ML estimates for materials that may not exist (not calculations).

1. BiTl3F6 [P2_1/c, No. 14], for T = 300 K: ML-r2SCAN κ_L,c 0.48 W/mK
2. Te8ON7 [Fm-3m, No. 225], neutral N-site vacancy, in the nitrogen-rich limit: ML-r2SCAN net moment change 0.03 μB
3. Fe(110) on WC-ended W2C(110) (ζ-Fe2N structure): ML-r²SCAN+rVV10 vertical distance across the interface 1.42 Å
4. Ni4Zn5Hf [P4/mmm, No. 123]: ML-r2SCAN real relative permittivity (n² − k²) at 633 nm -7.2
5. Ag(111) on SiO2(0001) (quartz structure): ML-r²SCAN+rVV10 (remark: this method failed a lab check) contact angle 138 degrees
6. BiZrSe3 [P-6c2]: ML-r2SCAN R at the reflectance dip 33.1 %
7. InMgAg2F7 [Cccm, No. 66], for T = 300 K: ML-r2SCAN 50% thermal conductivity accumulation frequency 51.1 1/cm
8. gadolinium oxyhydride (GdHO) [F-43m, No. 216], for T = 300 K: ML-r2SCAN four-phonon percentage of the total scattering rate of heat-carrying phonons 4.06
9. ZnKO3(20-1) slab [C2/m, No. 12]: ML-r2SCAN E_SS − E_V (filled surface states) 0.199 eV
10. Os3H5N3O8 [Cmc2_1, No. 36]: ML-r²SCAN+rVV10 shifted to the HSE06 gap double refraction at long wavelengths 0.243
11. LiUTiSe2S2 [P-3m1]: ML-r²SCAN+rVV10 (remark: probably metallic, and in good metals electrons carry most of the heat) theoretical minimum κ_L 0.602 W/mK
12. calcium hexaaluminate (CaAl12O19) [P6_3mc, No. 186]: ML-r2SCAN maximum shear piezoelectric coefficient d 5.1 pC/N
13. AuHf4C2As [P-6m2, No. 187]: ML-r2SCAN interband contribution to ε_2 at 1.25 eV 26.5
14. V3AgO8 [P-3m1, No. 164]: ML-r²SCAN shifted to the HSE06 gap limiting efficiency of a 0.5-micrometre-thick solar cell based on the direct absorption spectrum 17.9 %
15. Au7Pd3Zn5Mg6Y3 [P-3m1, No. 164]: ML-r2SCAN compressional wave velocity 3.74 km/s
16. Ga4HgAs4Se [R3m, No. 160], substitutional La on the Hg site, at the allowed chemical potentials that minimize its formation energy: ML-r²SCAN+rVV10 with HSE06 band edges (remark: further charges may be stable) E_f(q = 0, E_F = E_VBM) 2.37 eV
17. CdMgTe2 [I-42d, No. 122], neutral Mg-site vacancy, in the magnesium-rich limit: ML-r²SCAN+rVV10 net moment change 0.01 μB
18. GdCu4GeP2 [P4/nmm]: ML-r2SCAN volume per atom 14.8 Å^3/atom
19. Ca2Te2Ir3Rh3 [Cm]: ML-r2SCAN smallest eigenvalue of the unscreened plasma frequency tensor 1.76 eV
20. AuNaKSb [Fddd, No. 70]: ML-r²SCAN with spin–orbit coupling SOC-induced valence-band spin splitting 0.00 meV
21. C4F2KN3O [P2_1/c, No. 14]: ML-r²SCAN+rVV10 bulk modulus B 16 GPa
22. MnTi10N12 [P-3m1, No. 164]: ML-r2SCAN interband contribution to ε_2 at 3 eV 4.32
23. Ca2Rh5Ga3 [Cmc21]: ML-r2SCAN predicted band gap in the presence of spin-orbit coupling 0.00 eV
24. CdV2O5Tl [Pbam, No. 55]: ML-r²SCAN+U shifted to the HSE06 gap RI (long-wavelength limit) 2.31
25. InKTeS [Cc, No. 9], S-site vacancy, at the allowed chemical potentials that minimize its formation energy: ML-r²SCAN+rVV10 with HSE06 band edges (remark: further charges may be stable) E_f(q = +2, E_F = E_VBM) -0.08 eV
26. Al24SnGe4RuO48 [C2/m, No. 12]: ML-r2SCAN lowest energy among non-FM spin configurations, referenced to FM -1 meV per magnetic atom
27. Ge0.52Al0.31Sn0.17O1.845 glass: ML-r²SCAN+rVV10 (remark: a learned potential made the glass) average bond length 1.851 Å
28. Zn2MoO7Te [P2_1, No. 4]: ML-HSE06 density 4.92 g/cm^3
29. junction between Al0.8125In0.1875Sb and Al0.9375In0.0625Sb grown on GaSb(001): ML-HSE06 with spin–orbit coupling predicted bandgap of In0.0625Al0.9375Sb 1.39 eV
30. CaSb2F12 [P-1, No. 2], neutral F-site vacancy, in the fluorine-rich limit: ML-r²SCAN+rVV10 net moment change 0.99 μB
31. Pd2CoTh2S7 [P-4, No. 81]: ML-r2SCAN maximum magnetic moment on an individual atom 1.88 μB
32. La3GeSe2 [P-3m1, No. 164]: ML-r2SCAN cohesive energy E_c 5.39 eV per atom